Within ML-RPBE, the tetragonal Bi1 Ir1 Pd1(100) surface (space group I4mm, No. 107) is found to have an E<sub>ads</sub>(O) from RPBE of 1.24 eV.

orthorhombic Dy3 In4 Li1 Pt4 (space group Pmm2, No. 25) was studied in ML-r2SCAN meta-GGA, where its plasma frequency equals 3.81 eV.

Within an ML model of the study of a defect (r²SCAN, against HSE06's band edges), H<sub>i</sub> in tetragonal As2 Be1 Si1 (space group I-42d, No. 122) (remark: further charges may be stable) is found to have a ΔH<sub>f</sub> of the defect at E<sub>F</sub> = E<sub>VBM</sub> + E<sub>g</sub>/2 in its most favorable growth limit of 2.16 eV.

Within ML-r2SCAN meta-GGA, Li and Mg on each other's sites in Li6Mg23P (space group Fm-3m) (charge: 0) is found to have an energy cost of swapping two nearby atoms of -0.03 eV.

Within ML-r2SCAN meta-GGA, a Nb<sub>3</sub>Ge contact on 6H-SiC (0001) is found to have an interfacial energy of 1.73 J m⁻².

Within ML-r²SCAN with HSE06 band edges, H<sub>i</sub> in cubic C1 Si1 (space group F-43m, No. 216) (in the growth that favours it most) (remark: further charges may be stable) is found to have an E<sub>form</sub> (E<sub>F</sub> at midgap) of 2.38 eV.

melt-quenched amorphous Te<sub>55</sub>Sb<sub>26</sub>Ge<sub>19</sub> was studied in ML-r²SCAN with HSE06's shift (remark: a learned potential made the glass; this method failed a lab check), where its predicted Tauc bandgap E<sub>g</sub> equals 0.54 eV.

Within ML-r2SCAN meta-GGA, orthorhombic La1 N1 O5 Ta2 (space group Pnma, No. 62) is found to have a formation energy per atom of -3.04 eV atom⁻¹.

Within ML-HSE06 hybrid DFT, V<sub>As</sub> in monoclinic As4 Be1 Mg1 Si2 (space group Cm, No. 8) (remark: further charges may be stable) is found to have a (+/0) level relative to the valence band maximum of 0.43 eV.

monoclinic As12 Fe3 Rh1 Y1 (space group P2/c, No. 13) was studied in ML-DD-r²SCANH with spin-orbit coupling, where its predicted electronic band gap equals 0.51 eV.

Within ML-r²SCAN+rVV10, tetragonal CaO<sub>2</sub> (001) with a rhombohedral LiRhO<sub>2</sub> (10-14) overlayer (remark: this method failed a lab check) is found to have a work of separation of 1.22 J m⁻².

melt-quenched amorphous Te<sub>95</sub>In<sub>5</sub> was studied in ML-r²SCAN+rVV10 (remark: a learned potential made the glass), where its formation energy per atom (E<sub>form</sub>) equals 0.07 eV atom⁻¹.

Within ML-r²SCAN+U, Li2Mn3Si3O10 (space group C2/c) is found to have a bulk modulus K of 95 GPa.

Within ML-HSE06 + SOC, an In<sub>x</sub>Al<sub>1−x</sub>Sb (x = 0.125)/In<sub>x</sub>Ga<sub>1−x</sub>Sb (x = 0.4375) heterostructure, pseudomorphic on In<sub>0.5625</sub>Al<sub>0.4375</sub>As(001) (remark: this method failed a lab check) is found to have a VBO (In<sub>0.125</sub>Al<sub>0.875</sub>Sb relative to In<sub>0.4375</sub>Ga<sub>0.5625</sub>Sb) of -0.49 eV.

Within ML-r2SCAN meta-GGA, amorphous Nb93Zr7 oxynitride with 25% N (remark: a learned potential made the glass) is found to have a static dielectric constant of 29.4.

Within ML-r²SCAN, quasi-harmonic to first order, hexagonal Ac1 Ca1 Si4 (space group P-6, No. 174) is found to have a r²SCAN orientation-averaged coefficient of linear thermal expansion at room temperature of 14.2 ppm/K.